Estimates for ideal, clean interfaces

delafossite PtCoO2 (0001) on a cubic ZrMo2 (111) substrate | surrogate r²SCAN+rVV10 | ideal work of separation (W_sep): 7.07 J/m^2
cubic YZn (111) on a cementite-type Cr3C (010) substrate | surrogate r²SCAN+rVV10 | ideal work of separation (W_sep): 3.93 J/m^2
Co (0001) deposited on GaN (11−20) (wurtzite type) | surrogate r²SCAN+rVV10 (remark: this method failed its lab check) | separation work: 2.4 J/m^2
chalcopyrite AgInTe2 (110) on a cubic ScPdSb (110) substrate | surrogate r²SCAN+rVV10 | ideal work of separation (W_sep): 1.6 J/m^2
tetragonal Zr2Ni (101) on a monoclinic BaBiO3 (111) substrate | surrogate r²SCAN+rVV10 (remark: this method failed a lab check: work of separation) | ideal work of separation (W_sep): 4.19 J/m^2
Fe (110) deposited on SiC (11−20) (4H structure) | surrogate r²SCAN+rVV10 (remark: this method failed its lab check) | separation work: 3.71 J/m^2
monoclinic TiO (001) on a tetragonal Nb3Si2 (111) substrate | surrogate r²SCAN+rVV10 | ideal work of separation (W_sep): 2.96 J/m^2
cubic Co2MnGa (110) on a cubic BaMoO3 (110) substrate | surrogate r²SCAN+rVV10 | ideal work of separation (W_sep): 2.06 J/m^2